These notes report only estimates from a machine-learned model of what the named methods would give, not calculations or measurements. Some random noise has been added.

The predicted E_b (neutral defects, energy cost of separating the pair) for the scandium-selenium pair (Sc_Al–Se_O) in theta-alumina, using estimated HSE06 hybrid DFT, is 0.05 eV.
With the estimated r2SCAN meta-GGA functional, the interfacial work of separation (both surfaces relaxed, impurity retained by the one that binds it more strongly) for the Os(0001)/NiGe(111) (MnP type) interface with chlorine at a dose of 1.1e15 cm^-2 (remark: not checked against measurements) works out to 0.2 J/m2.
Density functional theory with estimated r2SCAN meta-GGA puts the work of separation (relaxed separated slabs minus the joined interface, per unit area, with the impurity on its preferred side) for an interface holding fluorine at 9.1 atoms per nm² between Ag(001) and SrO(001) (rock salt type) (remark: not checked against measurements) at 1.0 J/m2.
Note that the estimated HSE06 hybrid DFT pair binding energy for neutral pair from neutral constituents (positive if bound) for the Ag-Ni pair (Agᵢ–Ni_Ge) in zincblende SiGe (chemically ordered alloy) is 1.5 eV.
At the estimated HSE06 hybrid DFT level, the Eb (positive = bound) for neutral defects for Au on Si's site next to Pd on Si's site in diamond cubic Si (Fd-3m) is about 0.4 eV.
As for bismuth at a site normally held by Si located at the Si(100)/Tl boundary (remark: an idealized interface), the segregation energy (best interface site versus semiconductor bulk, negative values favour pile-up) with estimated r2SCAN meta-GGA comes out at -2.2 eV.
Next is Bi on Al's site next to Na on Al's site in α-Al2O3 (R-3c), where estimated HSE06 hybrid DFT puts the pairing energy for neutral defects (energy released on pairing) at 5.73 eV.
Using estimated r2SCAN meta-GGA, we find that the segregation energy (minimum dopant energy over interface sites minus its energy within the semiconductor) for an extra gold atom between lattice sites at the plane of contact between NiGe and SiGe(100) (remark: an idealized interface) is about -2.2 eV.
According to estimated r2SCAN meta-GGA, the segregation energy per atom (most stable interface position minus a position inside the semiconductor) for cobalt at an interstitial site sitting between the Pt5Ga3 film and the Si(100) surface (remark: an idealized interface) equals about -1.5 eV.
If estimated r²SCAN+rVV10 is used for the W(110)/ZrO2(110) (polar orthorhombic hafnia structure) junction incorporating an amount of nitrogen equivalent to 0.55 ML (remark: this method failed a lab check: a work of adhesion's change between two substrates), the resulting impurity-modified work of separation is 1.5 J/m2.
In estimated r2SCAN meta-GGA, the minimum segregation energy (interface minus semiconductor interior, at the most favourable site) associated with substitutional phosphorus at the interface that Ge(100) forms with HfGe2 (C49) (remark: an idealized interface) is about -2.3 eV.
At the estimated HSE06 hybrid DFT level, the binding energy of the complex for neutral pair from neutral constituents (> 0 is attractive) for Co on Ge's site next to Sr on Ge's site in alpha-quartz GeO2 (P3121) is 2.0 eV.
Evaluating the attachment energy (one extra neutral interstitial joining a neutral cluster, positive if bound) for diamond-cubic germanium (Fd-3m, no. 227) containing an extra vanadium atom between lattice sites attached to a vacancy decorated with one Se on adjacent substitutional sites with estimated HSE06 hybrid DFT gives 3.2 eV.
In the case of an interface holding sulfur at a coverage of 1 ML between TiAl(101) and ZrO2-terminated BaZrO3(001) (cubic perovskite type) (remark: this method failed a lab check: a work of adhesion's change between two substrates), the work of separation (relaxed, with the impurity staying on whichever surface gives the lower energy) from estimated r²SCAN+rVV10 is about 0.3 J/m2.
Modelling a P–Mo defect pair (P_Si–Mo_i) in zircon (ZrSiO4) with estimated HSE06 hybrid DFT, one finds that the E_b (positive if bound) for neutral pair from neutral constituents is 0.76 eV.
For the vanadium interstitial at the boundary between SiGe(100) and a film of amorphous SrO (remark: an idealized interface; a learned potential made the glass), the dopant segregation energy (positive if the dopant prefers the semiconductor interior to every interface site) at the estimated r2SCAN meta-GGA level of theory is -2.45 eV.
